- Pm-3m ZrRu(111) on Fdd2 Sr3P4(010): ML-r2SCAN+rVV10 with HSE06 band edges (remark: this method failed a lab check) n-type Schottky barrier 0.43 eV
- Sn₁₄FeMoO₁₆ (Pmmm): ML-r2SCAN+U formation enthalpy -1.37 eV atom⁻¹
- RbN (Pmmm): ML-r2SCAN, quasi-harmonic to first order mean linear thermal expansion coefficient at 300 K from r2SCAN 30.4 ppm/°C
- Zr3CrB4 (Cmmm), (010) surface: ML-DFT (r2SCAN) γ_surf 2.11 J/m2